# Approximate values from a learned model for real and hypothetical materials (not first-principles results)

BaCN2 in C2/m by ML-r2SCANh → static dielectric constant 9